## AlIn₃GaRh₄ (P4̄m2, No. 115)
ML-r2SCAN results
width of hyperbolic range: 0.000 eV

## vanadium sesquisulfide (V₂S₃) (C2/m, No. 12)
ML-r2SCAN results
width of hyperbolic range: 0.000 eV

## Al₁₂Zn₁₈Ni₃Ir₁₀Au₁₅ (P3m1, No. 156)
ML-r2SCAN results
width of hyperbolic range: 0.000 eV

## Sc₈Ta₂Ni₃Pd₃ (P4/mmm, No. 123)
ML-r2SCAN results
width of hyperbolic range: 0.000 eV

## HfMn2 (P63/mmc)
ML-r2SCAN results
width of hyperbolic range: 0.000 eV

## Ba₂Pd₇Al₁₂ (P6̄, No. 174)
ML-r2SCAN results
width of hyperbolic range: 0.000 eV

## LaIrBAs (P4/nmm, No. 129)
ML-r2SCAN results
width of hyperbolic range: 0.000 eV

## Zr₃Ti₂RhIr₂Ge (P4₂/n, No. 86)
ML-r2SCAN results
width of hyperbolic range: 0.000 eV